Every entry in this file is a machine-learned estimate of what the listed functional would return, not a calculated or measured result. Some random noise has been added.

The value we adopt for the ML-DFT-r2SCAN interface segregation energy of arsenic occupying one Ge site at an interface site in the Zr5Ge3/Ge(111) stack (remark: an idealized interface) is -1.9 eV.
For a nearest-neighbor Al_Ge–Sc_Si pair in zinc-blende SiGe (ordered arrangement of the alloy atoms), the binding energy (positive if they attract) (between neutral defects) at the ML-DFT-HSE06 level of theory is about 0.3 eV.
The entry for an Au–Ti defect pair (Auᵢ–Tiᵢ) in 2H-tungsten diselenide records the ML-DFT-HSE06 binding energy (neutral pair from neutral constituents, > 0 is attractive) as 1.0 eV.
Note that the ML-DFT-HSE06 binding energy Eb (positive means attraction) for neutral pair from neutral constituents for Cl at the O position paired with an interstitial C atom in rutile GeO2 (P42/mnm, tetragonal) is about 0.7 eV.
For the molybdenum interstitial where Pt2Si meets SiGe(100) (remark: an idealized interface), the ML-DFT-r2SCAN segregation energy (minimum dopant energy over interface sites minus its energy within the semiconductor) is about -0.1 eV.
Turning to a layer of Rh(111) on a substrate of β-gallia-type Ga2O3(100) with 5.7 atoms/nm² of boron sandwiched between them (remark: not checked against measurements), the ML-DFT-r2SCAN work of separation (relaxed separated slabs minus the joined interface, per unit area, with the impurity on its preferred side) amounts to 1.1 J m-2.
Next is Sn(100) deposited over 1.1e15 atoms/cm² of chlorine on HfGeO4(001) (remark: this method failed a lab check: a work of adhesion's change between two substrates), where ML-r2SCAN+rVV10 puts the interfacial work of separation (both surfaces relaxed, impurity retained by the one that binds it more strongly) at about 0.27 J m-2.
In ML-DFT-r2SCAN, the bulk-to-interface transfer energy (dopant energy at the best interface site minus that in the semiconductor) associated with an interface between Ir2Si and Ge(111) containing an extra manganese atom between lattice sites (remark: an idealized interface) is about -2.9 eV.
For indium substituting for Si located at the Si(100)/NbGe2 boundary (remark: an idealized interface), ML-DFT-r2SCAN gives the segregation energy per atom (most stable interface position minus a position inside the semiconductor) as about -1.22 eV.
What does ML-DFT-r2SCAN give for the interfacial segregation energy of the Au_i defect at the plane of contact between CoSi and Si(111) (remark: an idealized interface)? -2.83 eV.
Using ML-r2SCAN+rVV10, we find that the film-substrate work of separation (including relaxation, with the impurity remaining on the surface where it is more stable) for TiN(001) on Ti-ended Ti3SiC2(0001) with carbon at a coverage of 1/3 ML between them (remark: this method has passed no lab check, and failed one on pairs that react) is 2.1 J m-2.
Our ML-DFT-HSE06 estimate of the binding energy (positive if they attract) (between neutral defects) for a complex of a vacancy on the titanium sublattice and ruthenium replacing strontium in tetragonal SrTiO3 (I4/mcm) is 4.28 eV.
For an interstitial gold atom in the interfacial region of Ti5Si3/Ge(110) (remark: an idealized interface), the interface segregation energy expected from ML-DFT-r2SCAN is -3.4 eV.
Property: binding energy (energy released when two neutral defects form a neutral pair); system: substitutional phosphorus on the Se site as a nearest neighbour of an extra manganese atom on the monolayer in monolayer WSe2; ML-DFT-HSE06 value: 2.2 eV.
The ML-DFT-HSE06 number for the binding energy for neutral defects (positive = bound) of the (Be_Ga–Co_Ga) defect complex in 3C-gallium phosphide is 0.0 eV.
The value we adopt for the ML-DFT-r2SCAN relaxed separation energy per unit area of CuZn(110) bonded to WSi2(001) with 0.70 ML of oxygen in between (remark: not checked against measurements) is 0.87 J m-2.
According to ML-r2SCAN+rVV10, the relaxed work of adhesion for Au(111)/TiO2-ended SrTiO3(001) with 12.1 aluminum atoms per square nanometre between film and substrate (remark: this method failed a lab check: a work of adhesion's change between two substrates) equals about 1.38 J m-2.
Property: work of adhesion (energy per area to part the interface into relaxed surfaces, leaving the impurity where the energy is lower); system: the V(110)/PbF2(111) interface with an amount of magnesium equivalent to 1/2 ML (remark: this method failed a lab check: a work of adhesion's change between two substrates); ML-r2SCAN+rVV10 value: 1.7 J m-2.
